# Values estimated by a neural network

With ML-r2SCAN, we obtain for monoclinic ordered RbAgHg0.5Zn1.5As2Se6 [No. 5] a formation energy per atom of -0.52 eV atom⁻¹.

With ML-HSE06 + SOC, we obtain for GaAs/In0.375Al0.25Ga0.375P on InP(001) (remark: this method failed a lab check) a CBO (In0.375Al0.25Ga0.375P relative to GaAs) of 0.42 eV.

With ML-r2SCAN+rVV10, we obtain for two-layer SbTe5 (remark: this method failed a lab check) a reversible work of separation per unit interface area of 0.377 J/m².

Calculations on a Ba3Nb2O8(01-12)/Sr3P4(010) stack with ML-r2SCAN+rVV10 (remark: this method failed a lab check) yield a work of separation (WoS) of 0.80 J/m².

Calculations on Fe2GaMoO6 [P21/c] with ML-r2SCAN+U (remark: without LO-TO splitting) yield an ω_max(Γ) of 712 1/cm.

With ML-r2SCAN, we obtain for orthorhombic MgPd4Co [No. 65] a formation energy per atom of -0.28 eV atom⁻¹.

With ML-r2SCAN+rVV10 with HSE06 band edges, we obtain for the barium telluride (100)/molybdenum diselenide (0001) heterojunction a VBO (BaTe relative to MoSe2) of 0.56 eV.

With ML-r2SCAN with HSE06 band edges, we obtain for TiZn2 on Ge(110) (remark: this method failed a lab check) an n-type Schottky barrier height of 0.46 eV.